# Output of a DFT surrogate (not first-principles results)

[ML-r2SCAN meta-GGA] ScMnIn (space group P63/mmc): predicted electronic band gap = 0.00 eV